Surrogate-model predictions

a MgCu2(100)/V2AlC(0001) stack was studied in ML-r²SCAN+rVV10, where its separation work equals 3.67 J/m2.

a Cu2SnS3(010)/ZnAs(010) stack was studied in ML-r²SCAN+rVV10, where its separation work equals 0.97 J/m2.

a ZrN(100)/bcc W(111) stack was studied in ML-r²SCAN+rVV10, where its separation work equals 3.07 J/m2.

a GdNbO4(110)/Ba2TiSi2O8(110) stack was studied in ML-r²SCAN+rVV10, where its separation work equals 1.94 J/m2.

Within ML-r²SCAN+rVV10, Y(0001)/Co-terminated CoSi(111) (FeSi structure) (remark: this method has passed no lab check, and failed one on pairs that react) is found to have an ideal work of separation (W_sep) of 3.6 J/m2.

Within ML-r²SCAN+rVV10, Pm-3n Nb3Sn(110) on R-3c LaAlO3(10-14) (remark: this method failed a lab check: work of separation) is found to have a separation work of 2.14 J/m2.

a Cs2S(101)/TaVO5(100) stack was studied in ML-r²SCAN+rVV10, where its separation work equals 0.68 J/m2.

Within ML-r²SCAN+rVV10, a Cd(0001)/Sr2PdO3(001) stack (remark: this method failed a lab check: work of separation) is found to have a separation work of 0.66 J/m2.

Within ML-r²SCAN+rVV10, an Ag(111)/MnPt(110) stack is found to have a separation work of 2.65 J/m2.

Within ML-r²SCAN+rVV10, a V2AlC(0001)/Au(100) stack is found to have a separation work of 4.09 J/m2.

Within ML-r²SCAN+rVV10, a Mg(0001)/SiO2(110) [I-42d] stack (remark: this method failed a lab check: work of separation) is found to have a separation work of 1.78 J/m2.

a V(110)/NdSe(100) stack was studied in ML-r²SCAN+rVV10, where its separation work equals 2.28 J/m2.

a ThP(100)/Al(100) stack was studied in ML-r²SCAN+rVV10, where its separation work equals 1.41 J/m2.

Within ML-r²SCAN+rVV10, a CaCd2As2(0001)/NiTiO3(0001) stack is found to have a separation work of 1.2 J/m2.

an YNi2(111)/VB(010) stack was studied in ML-r²SCAN+rVV10, where its separation work equals 3.65 J/m2.

Within ML-r²SCAN+rVV10, a TaNi3(001)/NbP(001) stack is found to have a separation work of 4.56 J/m2.